Estimates, from a fitted model

Each compound, then its ML-estimated bulk modulus [gigapascals]
RbMg2GeAsO7 = 73
ZnGePt6 = 229
Ta0.8Nb0.2C0.99 (tantalum niobium carbide) (Fm-3m, #225) = 336
BaMg2Al2Sb4 = 39.0
Gd3Re2O9 (gadolinium rhenium oxide) = 156
Hg0.7Fe0.3Te0.92 (mercury iron telluride) = 33.6
Ta2Te3O8 = 51
Zr4O3 = 186
CaP = 58
Pd0.05Al0.95 = 84
BaYbSi4As7 = 57
Tb2H8S3O16 = 52
potassium calcium fluoride (KCaF3) = 50
Na2Gd2Mn2I2O13 = 85
CdClF = 49.2
Na3Cr3As7 (sodium chromium arsenide) = 44.5
PbP2Ag4 = 67
Ta2CuO6 (tantalum copper oxide) = 197
Cu2SiO4 (Pnma, #62) = 100
DyGdO3 = 147
VRhIrFe = 244
RbSc0.995Cr0.005SiO4 = 90
S3Al = 25.8
Nb2S4O13 = 20.0